According to ML-r2SCAN meta-GGA, a (0001)-oriented Sr₆ScGa(BO₃)₆ surface (space group R-3, rhombohedral) has a valence band maximum below the vacuum level of 5.28 eV.